Approximate values: calculated results with some random noise added.

The transition level above valence band (+4/+3) that approximate HSE06 assigns to the C–Ti complex (CO–TiAl) in alpha-Al2O3 (R-3c, no. 167) (remark: C_O–Ti_Al(+4) may not be converged) is 1.59 eV.
Turning to the rhombohedral Ga2O3(10-11)/SrCaGe(100) interface, the approximate r2SCAN+rVV10 with HSE06 band edges valence offset (film less substrate) amounts to -3.92 eV.
Density functional theory with approximate HSE06 puts the migration barrier (along [0 0 1]) for Au diffusing interstitially in orthorhombic Si2N2O (singly positive) at 0.67 eV.
For the Cl–Zr complex (ClO–ZrAl) in α-Al2O3 (remark: Cl_O–Zr_Al(-2) has rearranged away from the named sites; the host may rearrange around Cl_O–Zr_Al(-2); the host may rearrange around Cl_O(-1)), the binding energy (positive if they attract) (Cl_O(-1) + Zr_Al(-1) → Cl_O–Zr_Al(-2)) at the approximate r²SCAN level of theory is 1.21 eV.
System: Ga for Ge in the film (site 13, with 8 Ti and 1 Si as neighbours) at a contact of amorphous Ti0.50(Si,Ge)0.50 on Si0.5Ge0.5, sample 3; functional: approximate HSE06 (VASP, unrelaxed); shift of the electron barrier: -0.07 eV.
Q: What is the approximate r2SCAN+rVV10 work of separation for Fm-3m YSe(100) on P21/m MoTe2(001)? A: about 0.6 J/m².
The approximate r²SCAN top of the highest hop in which the guest moves for diffusion of Si-site As via Si vacancies in Si (singly negative, unpaired electrons: 2) (remark: If the spin changes on the way, to 0 unpaired electrons, the barrier in r2SCAN could be as low as 1.15 eV; If the spin changes on the way, to 0 unpaired electrons, the barrier in HSE06 could be as low as 1.19 eV) is about 1.1 eV.
If you need the hole barrier from the lower sheet into the upper for monolayer PtTeSe stacked on monolayer InSe (remark: this method failed a lab check: barrier for holes), approximate r2SCAN+rVV10 with HSE06 band edges gives about -1.38 eV.
The approximate HSE06 with spin–orbit coupling prediction for the hole barrier from the first layer into the second of the GaAs1−xPx (x = 0.9375)/InxGa1−xP (x = 0.125) heterojunction, (110) orientation, at the in-plane lattice constant of GaAs0.125P0.875 is about 0.06 eV.
For the C–C complex (CSi–CSi) in β-Si3N4, we find the approximate HSE06 binding energy (positive if they attract) (between neutral defects) to be -0.13 eV.
Turning to interstitial H at the AlAs/GaAs(001) interface (sheet concentration of 1.56×10¹⁴ atoms/cm²) (remark: a nearly equal site gives another shift), the approximate r²SCAN partition energy (inside AlAs less inside GaAs) amounts to about -0.20 eV.
